# Learned estimates of DFT results for known or invented materials

crystal; space group; case; method; remark; result
magnesium metagermanate; R-3; germanium-on-magnesium antisite defect (Ge_Mg); ML-r2SCAN with HSE06 band edges; further charges may be stable; charge-state transition level (+1/0) referenced to the VBM 4.03 eV
(311)-oriented Sm2Pb2O7 surface; Fd-3m; -; ML-r2SCAN meta-GGA; -; surface energy 1.30 J/m2
LaZn2InAl; I-4m2; (001) surface; ML-r2SCAN meta-GGA; -; electron work function 3.09 eV
iridium; Im-3m; dilute limit of Nb doping; ML-r2SCAN meta-GGA; -; solution enthalpy referenced to the pure solute element -2.27 eV
Nd3InNb12O36; Cm; (010) surface; ML-r2SCAN meta-GGA; 4f levels left out; ionisation energy 6.77 eV
cubic ScNiSb(100) covered by hexagonal MnAs(10-11); -; -; ML-r2SCAN+rVV10; this method failed a lab check; W_sep 2.08 J/m2
MgNi2F6; P-31m; -; ML-r2SCAN+U and HSE06; -; static dielectric constant 5.22
interface of InxAl1−xN (x = 0.125) with InxAl1−xN (x = 0.1875) on GaN(0001); -; -; ML-HSE06+SOC; this method failed a lab check; conduction-band edge of In0.1875Al0.8125N above that of In0.125Al0.875N -0.33 eV